These calculated values have been blurred a little, so none is exact

approximate HSE06 gives a Cl–C defect pair (Cl(i)–C(Si)) in c-silicon (remark: the host may rearrange around C_Si–Cl_i(0)) an E_b for neutral pair from neutral constituents (positive = bound) of 0.42 eV.

approximate HSE06 predicts that a Zn–Sc defect pair (ZnGa–ScGa) in hexagonal gallium nitride has an E_b for neutral pair from neutral constituents (positive = bound) of 0.19 eV.

approximate HSE06 gives a P–O defect pair (PSi–OC) in 4H-silicon carbide (space group P6_3mc, No. 186) an E_b for O(C)^2+ + P(Si)^+ ⇌ (O(C)–P(Si))^3+ (positive = bound) of -1.47 eV.

approximate HSE06 predicts that C on Si's site next to Ga on Si's site in alpha-quartz SiO2 (space group P3221) has an E_b for C(Si)^0 + Ga(Si)^- ⇌ (C(Si)–Ga(Si))^- (positive = bound) of 0.79 eV.

approximate HSE06 gives an In–Cl defect pair (InGa–ClO) in beta-gallium oxide (space group C2/m, No. 12) an E_b for neutral pair from neutral constituents (positive = bound) of 0.46 eV.

approximate HSE06 gives a Sc–N defect pair (ScHf–NO) in polar orthorhombic hafnium oxide (space group Pca2_1, No. 29) an E_b for neutral pair from neutral constituents (positive = bound) of 1.1 eV.

approximate HSE06 gives a P–Cd defect pair (PIn–CdIn) in zinc-blende indium phosphide an E_b for Cd(In)^- + P(In)^0 ⇌ (Cd(In)–P(In))^- (positive = bound) of 0 eV.

approximate HSE06 gives a Ge–Ca defect pair (GeZr–CaZr) in monoclinic zirconia (space group P2_1/c, No. 14) an E_b for Ca(Zr)^2- + Ge(Zr)^0 ⇌ (Ca(Zr)–Ge(Zr))^2- (positive = bound) of 0.49 eV.

approximate HSE06 predicts that an O–O defect pair (ON–ON) in beta-silicon nitride (remark: some electrons of O_N–O_N(-3) may be the host's own; the host may rearrange around O_N(-1)) has an E_b for O(N)^- + O(N)^- + e⁻ ⇌ (O(N)–O(N))^3- (positive = bound) of 0.74 eV.

approximate HSE06 gives a Be–Be defect pair (BeGa–BeGa) in zinc-blende gallium arsenide (space group F-43m, No. 216) an E_b for Be(Ga)^- + Be(Ga)^- ⇌ (Be(Ga)–Be(Ga))^2- (positive = bound) of -0.57 eV.

approximate HSE06 gives a S–Mg defect pair (SN–MgAl) in wurtzite aluminum nitride (space group P6_3mc, No. 186) an E_b for Mg(Al)^- + S(N)^+ ⇌ (Mg(Al)–S(N))^0 (positive = bound) of 0.43 eV.

approximate HSE06 gives Ca on Al's site next to La on Al's site in alpha-Al2O3 (space group R-3c) an E_b for Ca(Al)^- + La(Al)^0 ⇌ (Ca(Al)–La(Al))^- (positive = bound) of 0.08 eV.

approximate HSE06 gives an Y–K defect pair (YSn–KSn) in romarchite (tin monoxide) an E_b for n-type limit, E_F = E_c (positive = bound) of -0.2 eV.

approximate HSE06 predicts that an arsenic–aluminum divacancy (VAs–VAl) in B3 aluminum arsenide (remark: v_Al can rearrange into a lower defect) has an E_b for V(Al)^- + V(As)^+ ⇌ (V(Al)–V(As))^0 (positive = bound) of 2.31 eV.

approximate HSE06 gives an oxygen–lanthanum divacancy (VO–VLa) in A-lanthanum oxide (remark: v_La–v_O(-5) may not be converged) an E_b for V(La)^3- + V(O)^2- ⇌ (V(La)–V(O))^5- (positive = bound) of -0.73 eV.

approximate HSE06 predicts that S on Ge's site next to a vacancy of Ge in diamond-cubic Ge (space group Fd-3m) has an E_b for S(Ge)^+ + V(Ge)^- ⇌ (S(Ge)–V(Ge))^0 (positive = bound) of 2.02 eV.

approximate HSE06 gives a vacancy–Zn defect pair (VGa–ZnGa) in IGZO (space group P2/m, No. 10) (alloy with ordered site occupancy) (remark: the host may rearrange around Zn_Ga–v_Ga(+2); Zn_Ga–v_Ga(+2) has rearranged away from the named sites; the host may rearrange around v_Ga(0); v_Ga can rearrange into a lower defect) an E_b for p-type limit, E_F = E_v (positive = bound) of 1.86 eV.

approximate HSE06 predicts that a Ga–As defect pair (GaSi–AsSi) in zinc-blende SiGe (alloy with ordered site occupancy) (remark: As_Si–Ga_Si(0) can rearrange into a lower defect) has an E_b for As(Si)^+ + Ga(Si)^- ⇌ (As(Si)–Ga(Si))^0 (positive = bound) of 0.35 eV.

approximate HSE06 predicts that a Si–Ca defect pair (SiAl–CaLa) in rhombohedral lanthanum aluminate has an E_b for Ca(La)^0 + Si(Al)^+ ⇌ (Ca(La)–Si(Al))^+ (positive = bound) of -0.46 eV.

approximate HSE06 gives Si on As's site next to a vacancy of As in cubic BAs (space group F-43m) (remark: Si_As–v_As(-1) can rearrange into a lower defect; v_As(0) can rearrange into a lower defect) an E_b for Si(As)^- + V(As)^0 ⇌ (Si(As)–V(As))^- (positive = bound) of 0.25 eV.

approximate HSE06 predicts that a H–La defect pair (H(i)–La(Zr)) in HZO (space group Pc, No. 7) (alloy with ordered site occupancy) has an E_b for La(Zr)^- + H(i)^+ ⇌ (La(Zr)–H(i))^0 (positive = bound) of -0.06 eV.